Estimates, from a fitted model

# ML-estimated fundamental gap [electronvolts]; ML-estimated total thermal conductivity [W/(cm K)]; ML-estimated Debye temperature [kelvin]; ML-estimated melting point [kelvin]; ML-estimated shear modulus [GPa]
Al1.96Zr0.04O3 7.0 0.169 971 2100 140
Na5ClO6 (No. 167) 4.7 0.0241 410 920 23
K0.02Rb1.98TiGe3O9 3.8 0.0177 429 1400 44
Na2Cd0.6Zn0.4SnS4 2.6 0.0150 221 1100 12
Lu0.9Pr0.1PO4 8.4 0.063 479 1900 66
Ag2Sb2S3Br2 2.0 0.00416 161 690 11
Pr3MoO6Br3 2.8 0.0139 280 1600 36
B0.98Ge0.02N 5.7 1.66 1381 1900 200
Al0.1Zn0.9Sb0.04Te0.96 2.1 0.0426 224 1400 23
NaPb0.7Sn0.3I3 1.9 0.00264 118 640 7.1
AsPb3Se4Cl 1.3 0.00444 156 880 15
Cs0.8Rb1.2SiAs2Se6 1.9 0.0052 150 770 9
CuSbPbSe0.78S2.22 1.1 0.0053 200 850 18
EuCr3Ga4O12 2.5 0.0478 573 1900 100
Ba2YVO6 2.7 0.0301 426 2300 63
Nd2Co2Se2O3 1.4 0.0237 278 1700 43
K0.92Tl0.08LaPdO3 1.6 0.0263 353 1700 46
Eu(BiS2)2 1.0 0.0084 203 1300 24
La3MgAlSe7 2.4 0.0080 238 1500 26
Ga1.8Ag0.2S2.8 2.9 0.0221 291 1300 23
H4Y2NCl 3.1 0.0339 379 1100 32
Rb2In2S5 2.7 0.0104 190 1000 13
NdTlS2 2.1 0.0123 204 1500 24
RbY(TeSe3)2 1.3 0.0062 161 880 12
Ba4Bi3S8Br 1.5 0.0058 206 1400 21
H8RuN2Cl6 2.2 0.0168 244 450 7.9
Sn0.64Pb0.36Se2 0.9 0.0154 170 890 17
Ba0.93Rb0.07O2 3.8 0.0160 305 1500 32
Cs0.9K0.1Ba2SnS4Cl 3.1 0.0072 195 1400 15
Ca0.6Ba0.4Tl2O4 2.1 0.0191 280 1500 42
EuSr3Gd0.05Rh0.95O6 (R-3c) 2.0 0.0199 366 2000 57
W0.1Mo0.9Se2 1.5 0.257 253 1500 35